Q: What does ML-HSE06 hybrid DFT give for ordered Ta0.5Nb0.5N (P4/mmm)?
A: The predicted band gap E_g is 0.00 eV.

Q: What does ML-HSE06 hybrid DFT give for Ba6Ge2NF (Fm-3m)?
A: The predicted band gap E_g is 0.17 eV.

Task: estimate the ML-HSE06 hybrid DFT result for BaAg2GeF8 (P2/m).
Answer: predicted band gap E_g 3.84 eV

Q: What does ML-HSE06 hybrid DFT give for CsRbGeF6 (F-43m)?
A: The predicted band gap E_g is 8.59 eV.

Q: What does ML-HSE06 hybrid DFT give for C26H30Cu2N4S10 (Pnnm)?
A: The predicted band gap E_g is 1.87 eV.

Task: estimate the ML-HSE06 hybrid DFT result for SrCr(PO4)2 (P212121).
Answer: predicted band gap E_g 2.08 eV

Task: estimate the ML-HSE06 hybrid DFT result for Ca3Ga2P3Sb (Cmce).
Answer: predicted band gap E_g 0.62 eV

Task: estimate the ML-HSE06 hybrid DFT result for Be3MoO6 (P-1).
Answer: predicted band gap E_g 4.03 eV

Q: What does ML-HSE06 hybrid DFT give for IrMn2O2 (P-3m1)?
A: The predicted band gap E_g is 0.00 eV.

Task: estimate the ML-HSE06 hybrid DFT result for Ag2CaSiTe4 (I-42m).
Answer: predicted band gap E_g 1.60 eV

Q: What does ML-HSE06 hybrid DFT give for O19Re6Sr4 (P-3m1)?
A: The predicted band gap E_g is 0.00 eV.

Q: What does ML-HSE06 hybrid DFT give for Ge3H9P (P21/c)?
A: The predicted band gap E_g is 5.00 eV.